Estimates for ideal, clean interfaces

crystal  theory  remark  result
P63/mmc Tb(0001) on P6/mmm TaB2(10-12)  ML-r2SCAN+rVV10  -  work of interfacial separation 4.26 J/m2
potassium bromate (11-20) with a distrontium germanide (001) overlayer  ML-r2SCAN+rVV10  -  work of interfacial separation 1.08 J/m2
lithium(110) with a HoRh(110) overlayer  ML-r2SCAN+rVV10  -  work of interfacial separation 1.82 J/m2
dysprosium dihydride (111) with a CoPt(001) overlayer  ML-r2SCAN+rVV10  -  work of interfacial separation 2.94 J/m2
Zr5Te4(110) with a palladium(110) overlayer  ML-r2SCAN+rVV10  -  work of interfacial separation 2.84 J/m2
tantalum carbide (100) with a gold(110) overlayer  ML-r2SCAN+rVV10  -  work of interfacial separation 1.83 J/m2
praseodymium nitride (100) with a RbAgO(110) overlayer  ML-r2SCAN+rVV10  -  work of interfacial separation 0.61 J/m2
thallium iodide (111) with a ZrIr3(100) overlayer  ML-r2SCAN+rVV10  this method failed a lab check: work of separation  work of interfacial separation 1.42 J/m2
iron monosilicide (100) with a lanthanum monoselenide (100) overlayer  ML-r2SCAN+rVV10  this method failed a lab check: work of separation  work of interfacial separation 2.8 J/m2
iridium monosilicide (011)/hafnium(0001) interface  ML-r2SCAN+rVV10  this method has passed no lab check, and failed one on pairs that react  work of separation (WoS) 4.4 J/m2
La(001) on ZrO2(210) (polar orthorhombic hafnia structure)  ML-r2SCAN+rVV10  this method failed a lab check: a work of adhesion's change between two substrates  work of separation (WoS) 1.66 J/m2
tin dioxide (110) with an yttrium platinum antimonide (100) overlayer  ML-r2SCAN+rVV10  -  work of interfacial separation 1.89 J/m2
Pm-3m YZn(110) on Fm-3m Pd(110)  ML-r2SCAN+rVV10  -  work of interfacial separation 4.33 J/m2
Pd3B(001) with a ThNi2(10-10) overlayer  ML-r2SCAN+rVV10  -  work of interfacial separation 3.38 J/m2
iron(100) with a TaMoN(001) overlayer  ML-r2SCAN+rVV10  -  work of interfacial separation 2.46 J/m2
RbNdSe2(10-11) with a dimolybdenum nitride (001) overlayer  ML-r2SCAN+rVV10  this method failed a lab check: work of separation  work of interfacial separation 0.93 J/m2
P63/mmc Mo2GaC(0001) on C2/m Ni3Sn4(100)  ML-r2SCAN+rVV10  -  work of interfacial separation 3.82 J/m2
tetragonal germanium dioxide (100) with a gadolinium antimonide (100) overlayer  ML-r2SCAN+rVV10  this method failed a lab check: work of separation  work of interfacial separation 1.26 J/m2
potassium iodide (100) with a wurtzite copper(I) iodide (10-10) overlayer  ML-r2SCAN+rVV10  -  work of interfacial separation 0.21 J/m2
dicobalt silicide (100) with a platinum(110) overlayer  ML-r2SCAN+rVV10  -  work of interfacial separation 4.62 J/m2
Pm-3m BaNbO3(100) on Pm-3m BaMoO3(110)  ML-r2SCAN+rVV10  -  work of interfacial separation 1.72 J/m2
trinickel phosphide (100) with a palladium diarsenide (100) overlayer  ML-r2SCAN+rVV10  -  work of interfacial separation 2.48 J/m2
V-terminated vanadium diboride (0001)/magnesium(0001) interface  ML-r2SCAN+rVV10  this method has passed no lab check, and failed one on pairs that react  work of separation (WoS) 2.87 J/m2
copper aluminum diselenide (110) with a cadmium telluride (110) overlayer  ML-r2SCAN+rVV10  -  work of interfacial separation 0.36 J/m2